A fitted model's guesses

Calculations on LaCa4Sr3Si6Ge18 [Amm2, orthorhombic] with ML-DFT-r2SCAN yield an imaginary part of the interband dielectric function at 5 eV of 8.28. Calculations on Ta2ZnGa2Sc3 [Pmmm] with ML-DFT-r2SCAN yield an imaginary part of the interband dielectric function at 5 eV of 8.8. Calculations on In2PtNiBa [P4/nmm, tetragonal] with ML-DFT-r2SCAN yield an imaginary part of the interband dielectric function at 5 eV of 5.02. With ML-r2SCAN+rVV10, we obtain for NaZnBi [P-6m2] an imaginary part of the interband dielectric function at 5 eV of 6.45. Calculations on RhCa3C4 [C2/m, monoclinic] with ML-DFT-r2SCAN yield an imaginary part of the interband dielectric function at 5 eV of 4.05. Calculations on RuInPt5 [P4/mmm, tetragonal] with ML-DFT-r2SCAN yield an imaginary part of the interband dielectric function at 5 eV of 5.88. With ML-DFT-r2SCAN, we obtain for AgIrY2 [Fm-3m, cubic] an imaginary part of the interband dielectric function at 5 eV of 9.0. With ML-DFT-r2SCAN, we obtain for SrB4Al8 [I4/mmm, tetragonal] an imaginary part of the interband dielectric function at 5 eV of 7.26. Calculations on Al5MnCa2 [I4/mmm, tetragonal] with ML-DFT-r2SCAN yield an imaginary part of the interband dielectric function at 5 eV of 5.52. With ML-DFT-r2SCAN, we obtain for Sn3Ru2Mg3 [Cmcm, orthorhombic] an imaginary part of the interband dielectric function at 5 eV of 9.3. Calculations on PdIrMgBa [F-43m, cubic] with ML-DFT-r2SCAN yield an imaginary part of the interband dielectric function at 5 eV of 4.78. With ML-DFT-r2SCAN, we obtain for IrNiYLa [Amm2, orthorhombic] an imaginary part of the interband dielectric function at 5 eV of 7.24. Calculations on Ga2AuSc5 [I4/mcm, tetragonal] with ML-DFT-r2SCAN yield an imaginary part of the interband dielectric function at 5 eV of 7.94. Calculations on Al2Ta4Y [I4/mmm, tetragonal] with ML-DFT-r2SCAN yield an imaginary part of the interband dielectric function at 5 eV of 10.2. With ML-DFT-r2SCAN, we obtain for Zn12Au7Sr2 [P-6, hexagonal] an imaginary part of the interband dielectric function at 5 eV of 4.14. Calculations on ZnTiLa [I4/mmm, tetragonal] with ML-DFT-r2SCAN yield an imaginary part of the interband dielectric function at 5 eV of 5.54. With ML-DFT-r2SCAN, we obtain for LiCr2Ni3Sn2Ir4 [Pm] an imaginary part of the interband dielectric function at 5 eV of 8.44. With ML-DFT-r2SCAN, we obtain for Au2Cu2Rh3 [C2/m, monoclinic] an imaginary part of the interband dielectric function at 5 eV of 5.23. Calculations on TiTh2YN4 [P2/m, monoclinic] with ML-DFT-r2SCAN yield an imaginary part of the interband dielectric function at 5 eV of 5.83. Calculations on BiZnCaAs [I4/mmm, tetragonal] with ML-r2SCAN+rVV10 yield an imaginary part of the interband dielectric function at 5 eV of 9.3. Calculations on La2RuGa2 [C2/m] with ML-DFT-r2SCAN yield an imaginary part of the interband dielectric function at 5 eV of 7.04. Calculations on AlScCu [Amm2, orthorhombic] with ML-DFT-r2SCAN yield an imaginary part of the interband dielectric function at 5 eV of 9.5. Calculations on MoTi4AsN2 [P-6m2, hexagonal] with ML-DFT-r2SCAN yield an imaginary part of the interband dielectric function at 5 eV of 9.3. With ML-DFT-r2SCAN, we obtain for TiRu4Al3 [P4/mmm] an imaginary part of the interband dielectric function at 5 eV of 8.9.